At the ML-r2SCAN level, Ca2Tl3O6F (space group P-1) shows an electron effective mass m* of 0.30 m0. According to ML-r2SCAN, Zr$_3$ScMn$_{18}$Ga$_{21}$Rh$_4$ (space group P$\bar{6}$m2) has a shear elastic modulus of 67 GPa. According to ML-r2SCAN+rVV10 with HSE06 band edges, a P$_\text{S}$ center in NbS$_4$ (niobium sulfide) (space group C2/c) (remark: further charges may be stable) has an acceptor level (0/-) above E$_v$ of 0.71 eV. At the ML-r2SCAN level, the (301) surface of CdMg2F6 (space group Pnma) shows a specific surface energy of 0.78 J/m2.